ML estimates for possibly hypothetical materials (not first-principles results):

Q: What does ML-r²SCAN+rVV10 give for amorphous Ta2O5-HfO2-Nb2O5 (37.4 mol% HfO2 and 4.1 mol% Nb2O5, balance Ta2O5) (remark: a learned potential made the glass)?
A: The ΔEf is -3.2 eV per atom.

Q: What does ML-r²SCAN+rVV10 give for amorphous Si55La39Co6 oxynitride with 38% N (remark: a learned potential made the glass)?
A: The ΔEf is -2.5 eV per atom.

Task: estimate the ML-r²SCAN+rVV10 result for amorphous As22Se75S3 (remark: a learned potential made the glass).
Answer: ΔEf 0.0 eV per atom

Task: estimate the ML-r²SCAN+rVV10 result for amorphous Sn47Si21Ag19Al13 oxide (remark: a learned potential made the glass).
Answer: ΔEf -2.1 eV per atom

Q: What does ML-r²SCAN+rVV10 give for amorphous Ge0.84Ti0.16O2 (remark: a learned potential made the glass)?
A: The ΔEf is -1.9 eV per atom.

Q: What does ML-r²SCAN+rVV10 give for amorphous La2O3/Al2O3/B2O3-doped SiO2 (8.6 mol% La2O3, 4.6 mol% Al2O3 and 1.7 mol% B2O3) (remark: a learned potential made the glass)?
A: The ΔEf is -3.1 eV per atom.

Q: What does ML-r²SCAN+rVV10 give for amorphous Al2O3-Bi2O3-Ta2O5 (28 mol% Bi2O3 and 8 mol% Ta2O5, balance Al2O3) (remark: a learned potential made the glass)?
A: The ΔEf is -2.7 eV per atom.

Q: What does ML-r²SCAN+rVV10 give for amorphous S67Al13K12P8 oxide (remark: a learned potential made the glass)?
A: The ΔEf is -2.1 eV per atom.

Task: estimate the ML-r²SCAN+rVV10 result for amorphous Ag29Se28S23Ge20 (remark: a learned potential made the glass).
Answer: ΔEf -0.2 eV per atom

Q: What does ML-r²SCAN+rVV10 give for amorphous Ta0.73Y0.27O0.89N0.89 (remark: a learned potential made the glass)?
A: The ΔEf is -2.4 eV per atom.

Task: estimate the ML-r²SCAN+rVV10 result for amorphous Si0.72Y0.28O0.95N0.61 (remark: a learned potential made the glass).
Answer: ΔEf -2.4 eV per atom

Task: estimate the ML-r²SCAN+rVV10 result for amorphous Se46Ge30Te24 (remark: a learned potential made the glass).
Answer: ΔEf -0.1 eV per atom

Q: What does ML-r²SCAN+rVV10 give for amorphous In2O3-Al2O3-SnO2 (22.5 mol% Al2O3 and 19.8 mol% SnO2, balance In2O3) (remark: a learned potential made the glass)?
A: The ΔEf is -2.1 eV per atom.

Task: estimate the ML-r2SCAN result for amorphous W85B11Ta4 (remark: a learned potential made the glass).
Answer: ΔEf 0.3 eV per atom

Task: estimate the ML-r²SCAN+rVV10 result for amorphous La0.44Al0.33Hf0.23O0.95N0.45 (remark: a learned potential made the glass).
Answer: ΔEf -2.9 eV per atom

Q: What does ML-r2SCAN give for amorphous Co84Hf9Ba7 (remark: a learned potential made the glass)?
A: The ΔEf is 0.1 eV per atom.

Q: What does ML-r2SCAN give for amorphous Co64B26Fe5Hf5 (remark: a learned potential made the glass)?
A: The ΔEf is -0.1 eV per atom.

Task: estimate the ML-r²SCAN+rVV10 result for amorphous Ge42Zr38As20 (remark: a learned potential made the glass).
Answer: ΔEf -0.5 eV per atom

Task: estimate the ML-r²SCAN+rVV10 result for amorphous Zr0.92Sr0.08O1.78N0.09 (remark: a learned potential made the glass).
Answer: ΔEf -3.5 eV per atom

Task: estimate the ML-r²SCAN+rVV10 result for amorphous In2O3-ZnO-TiO2 (28.3 mol% ZnO and 14.2 mol% TiO2, balance In2O3) (remark: a learned potential made the glass).
Answer: ΔEf -1.9 eV per atom

Q: What does ML-r²SCAN+rVV10 give for amorphous Hf0.48Si0.38Zr0.14O1.26N0.49 (remark: a learned potential made the glass)?
A: The ΔEf is -2.8 eV per atom.

Task: estimate the ML-r²SCAN+rVV10 result for amorphous P14Ge86 (remark: a learned potential made the glass).
Answer: ΔEf 0.2 eV per atom

Task: estimate the ML-r²SCAN+rVV10 result for amorphous Al2O3/B2O3-doped SiO2 (6 mol% Al2O3 and 2.7 mol% B2O3) (remark: a learned potential made the glass).
Answer: ΔEf -3.0 eV per atom

Task: estimate the ML-r²SCAN+rVV10 result for amorphous Al0.51Y0.49O1.5 (remark: a learned potential made the glass).
Answer: ΔEf -3.6 eV per atom